# Predictions of a model fitted to DFT for known or invented materials (not simulated directly)

Within ML-HSE06 hybrid DFT, the (110) surface of ZnTeO4·H2O (C2/c) (from the bulk band edges) is found to have an ionization energy of 8.8 eV.
The (001) surface of SnSi15 (P-1) (from the bulk band edges) was studied in ML-HSE06 hybrid DFT, where its ionization energy equals 4.8 eV.
The (010) surface of SrCa3Se4 (Cmmm) (from the bulk band edges) was studied in ML-r²SCAN+rVV10, where its ionization energy equals 4.8 eV.
The (10-2) surface of NaBC6H3Cl5 (P21) (from the bulk band edges) was studied in ML-HSE06 hybrid DFT, where its ionization energy equals 6.7 eV.
Within ML-HSE06 hybrid DFT, the (0001) surface of NiGeF6 (R-3) (from the bulk band edges) is found to have an ionization energy of 11.4 eV.
Within ML-r2SCAN meta-GGA, the (110) surface of BaSrZr2O6 (I4mm) (from the bulk band edges) is found to have an ionization energy of 5.1 eV.
Within ML-r²SCAN+rVV10, the (210) surface of Na2SrMgBi2 (Pmc21) (from the bulk band edges) is found to have an ionization energy of 3.4 eV.
Within ML-r²SCAN+rVV10, the (010) surface of CaZrTeF10 (P-1) (from the bulk band edges) is found to have an ionization energy of 8.8 eV.
The (011) surface of MnCa2Si3O9 (P-1) (from the bulk band edges) was studied in ML-HSE06 hybrid DFT, where its ionization energy equals 6.0 eV.
Within ML-HSE06 hybrid DFT, the (11-20) surface of Bi3Mn2Sb3O14 (R-3m) (from the bulk band edges) is found to have an ionization energy of 5.2 eV.
The (101) surface of CaGa2O4 (P21/m) (from the bulk band edges) was studied in ML-r2SCAN meta-GGA, where its ionization energy equals 6.3 eV.
Within ML-HSE06 hybrid DFT, the (130) surface of CaLaV6IO20 (Pbcm) (from the bulk band edges) is found to have an ionization energy of 8.5 eV.